Estimated by a model fitted to DFT

PrCd (100) on top of Y2C3 (100)
functional: surrogate r2SCAN+rVV10
work of separation: 2.11 J/m^2

Cu3Al (001) on top of Cu6Sn5 (110)
functional: surrogate r2SCAN+rVV10
work of separation: 2.54 J/m^2

TiAl (001) on top of La2Sn2O7 (100)
functional: surrogate r2SCAN+rVV10
remark: this method failed a lab check: work of separation
work of separation: 2.51 J/m^2

Pm-3m ScPt3(110) on C2/c BiO2(100)
functional: surrogate r2SCAN+rVV10
remark: this method failed a lab check: work of separation
work of separation: 3.15 J/m^2